{"compound": "Ru2Ni3", "space_group": "#139", "system": "nickel vacancy (V_Ni) diffusion, path: the easiest", "method": "ML-r2SCAN on a learned potential's paths", "diffusion energy barrier [eV]": 1.19}
{"compound": "ordered Cu2In0.5Al0.5", "space_group": "#216", "system": "aluminum vacancy (V_Al) diffusion, path: the easiest", "method": "ML-r2SCAN on a learned potential's paths", "diffusion energy barrier [eV]": 1.39}
{"compound": "Sr2TiO4 (strontium orthotitanate)", "space_group": "#14", "system": "strontium vacancy (V_Sr) diffusion, ion charge: 2, path: the easiest", "method": "ML-HSE06 on a learned potential's paths", "diffusion energy barrier [eV]": 1.60}
{"compound": "Ag3TaTe3Se", "space_group": "#31", "system": "silver vacancy (V_Ag) diffusion, ion charge: 3, path: the easiest", "method": "ML-HSE06 on a learned potential's paths", "diffusion energy barrier [eV]": 0.44}
{"compound": "CaHfO3 (calcium hafnate)", "space_group": "#62", "system": "oxygen vacancy (V_O) diffusion, ion charge: -2, path: the easiest", "method": "ML-r2SCAN on a learned potential's paths", "diffusion energy barrier [eV]": 0.63}
{"compound": "ZnV2O6", "space_group": "C2/m", "system": "Zn migration by the interstitial mechanism, charge: 2, path: the easiest", "method": "ML-r2SCAN on a learned potential's paths", "diffusion energy barrier [eV]": 0.37}
{"compound": "Mo16Te7", "space_group": "I-43m", "system": "Te migration by the vacancy mechanism, path: the easiest", "method": "ML-r2SCAN on a learned potential's paths", "diffusion energy barrier [eV]": 1.50}
{"compound": "Cs2Li3AlO4", "space_group": "#9", "system": "diffusion of interstitial oxygen, path: the easiest", "method": "ML-HSE06 on a learned potential's paths", "diffusion energy barrier [eV]": 0.80}
{"compound": "Ag2HgSiS4", "space_group": "#31", "system": "diffusion of interstitial silver, ion charge: 1, path: the easiest", "method": "ML-r2SCAN on a learned potential's paths", "diffusion energy barrier [eV]": 0.17}
{"compound": "HfGa4C4", "space_group": "#81", "system": "gallium vacancy (V_Ga) diffusion, path: the easiest", "method": "ML-r2SCAN on a learned potential's paths", "diffusion energy barrier [eV]": 1.18}
{"compound": "Zn3N2 (zinc nitride)", "space_group": "#206", "system": "zinc vacancy (V_Zn) diffusion, ion charge: 2, path: the easiest", "method": "ML-r2SCAN on a learned potential's paths", "diffusion energy barrier [eV]": 0.76}
{"compound": "Bi2CoPtO6", "space_group": "#14", "system": "bismuth vacancy (V_Bi) diffusion, ion charge: 3, path: the easiest", "method": "ML-r2SCAN+U on a learned potential's paths", "diffusion energy barrier [eV]": 2.57}
{"compound": "HgAuS", "space_group": "C2/m", "system": "Hg migration by the vacancy mechanism, charge: 2, path: the easiest", "method": "ML-r2SCAN+rVV10 on a learned potential's paths", "diffusion energy barrier [eV]": 0.70}
{"compound": "Sr2Sn3GeO10", "space_group": "#6", "system": "strontium vacancy (V_Sr) diffusion, ion charge: 2, path: the easiest", "method": "ML-HSE06 on a learned potential's paths", "diffusion energy barrier [eV]": 2.83}
{"compound": "SrGe3", "space_group": "#194", "system": "germanium vacancy (V_Ge) diffusion, path: the easiest", "method": "ML-r2SCAN on a learned potential's paths", "diffusion energy barrier [eV]": 0.26}
{"compound": "SnZnTe2", "space_group": "#6", "system": "tin vacancy (V_Sn) diffusion, ion charge: 2, path: the easiest", "method": "ML-HSE06 on a learned potential's paths", "diffusion energy barrier [eV]": 1.26}
{"compound": "Tl2PtCl4", "space_group": "#123", "system": "diffusion of interstitial thallium, ion charge: 1, path: the easiest", "method": "ML-HSE06 on a learned potential's paths", "diffusion energy barrier [eV]": 0.46}
{"compound": "Y2Hf2N3", "space_group": "#12", "system": "diffusion of interstitial nitrogen, path: the easiest", "method": "ML-r2SCAN on a learned potential's paths", "diffusion energy barrier [eV]": 1.13}
{"compound": "Mg7Co6", "space_group": "#152", "system": "cobalt vacancy (V_Co) diffusion, path: the easiest", "method": "ML-r2SCAN on a learned potential's paths", "diffusion energy barrier [eV]": 1.08}
{"compound": "LaLuTa2Te4O4", "space_group": "#63", "system": "lanthanum vacancy (V_La) diffusion, ion charge: 3, path: the easiest", "method": "ML-HSE06 on a learned potential's paths", "diffusion energy barrier [eV]": 2.36}
{"compound": "TlGa2N3", "space_group": "#36", "system": "gallium vacancy (V_Ga) diffusion, ion charge: 3, path: the easiest", "method": "ML-r2SCAN on a learned potential's paths", "diffusion energy barrier [eV]": 2.12}
{"compound": "Ca2Hf2Ta4Hg11Pb5", "space_group": "Fd-3m", "system": "Ta migration by the interstitial mechanism, path: the easiest", "method": "ML-r2SCAN on a learned potential's paths", "diffusion energy barrier [eV]": 1.11}
{"compound": "V3Sn", "space_group": "#223", "system": "diffusion of interstitial vanadium, path: the easiest", "method": "ML-r2SCAN on a learned potential's paths", "diffusion energy barrier [eV]": 0.31}
{"compound": "Y2RuAgC", "space_group": "#123", "system": "yttrium vacancy (V_Y) diffusion, path: the easiest", "method": "ML-r2SCAN on a learned potential's paths", "diffusion energy barrier [eV]": 1.28}